Crystal; Space group; Functional; Remark; Top optical phonon [cm-1]
tetragonal Ag1 O4 Tc1; I41/a; ML-r²SCAN; without LO-TO splitting; 920
orthorhombic C2 Ni1 Sr1; Amm2; ML-r²SCAN; without LO-TO splitting; 1515
hexagonal Al1 B6 Sc2; P6/mmm; ML-r²SCAN; without LO-TO splitting; 864
orthorhombic Ba5 Bi2 O2; Ima2; ML-r²SCAN; without LO-TO splitting; 338